Machine-learning estimates, not calculations

Cr2AlC(10-10) (P63/mmc) covered by SrGa4(103) (I4/mmm) was studied in ML-r2SCAN+rVV10, where its separation work equals 1.66 J m⁻². CaMg2As2(0001) (P-3m1) covered by NiSb(10-10) (P63/mmc) was studied in ML-r2SCAN+rVV10 (remark: this method failed a lab check: work of separation), where its separation work equals 0.85 J m⁻². PbSe(110) (Fm-3m) covered by Sn(110) (I41/amd) was studied in ML-r2SCAN+rVV10 (remark: this method failed a lab check: work of separation), where its separation work equals 0.66 J m⁻². Within ML-r2SCAN+rVV10, V5Si3(100) (I4/mcm) covered by TaSi2(10-10) (P6422) is found to have a separation work of 4.41 J m⁻². Within ML-r2SCAN+rVV10, LiB3O5(100) (Pna21) covered by Cu2GeS3(010) (Cc) is found to have a separation work of 0.76 J m⁻². the Fe(110)–LaGaO3(100) interface was studied in ML-r2SCAN+rVV10 (remark: this method failed a lab check: a work of adhesion's change between two substrates), where its ideal work of separation (W_sep) equals 1.83 J m⁻². YB4(001) (P4/mbm) covered by Pd(100) (Fm-3m) was studied in ML-r2SCAN+rVV10, where its separation work equals 3.94 J m⁻². Within ML-r2SCAN+rVV10, Au(110) (Fm-3m) covered by V2B3(010) (Cmcm) is found to have a separation work of 3.83 J m⁻². SnTe(100) (Fm-3m) covered by LaRh(010) (Cmcm) was studied in ML-r2SCAN+rVV10 (remark: this method failed a lab check: work of separation), where its separation work equals 1.58 J m⁻². Within ML-r2SCAN+rVV10, Ge(110) (Fd-3m) covered by PdCoO2(01-12) (R-3m) (remark: this method failed a lab check: work of separation) is found to have a separation work of 1.63 J m⁻². BaO2(110) (I4/mmm) covered by K2UO4(001) (I4/mmm) was studied in ML-r2SCAN+rVV10, where its separation work equals 0.6 J m⁻². OsP2(101) (Pnnm) covered by LiCl(100) (Fm-3m) was studied in ML-r2SCAN+rVV10, where its separation work equals 0.29 J m⁻².